Machine-learning estimates, not calculations

We ran ML-predicted r2SCAN+rVV10 on P-3m1 HfTe2(0001) deposited on P-1 HfZrO4(101) [baddeleyite (-101)] (remark: this method failed a lab check: work of separation) and found that its work of separation is 0.43 J/m².
When Fd-3m LuRh2(111) deposited on Fm-3m LaH2(111) is calculated with ML-predicted r2SCAN+rVV10, the work of separation is 2.95 J/m².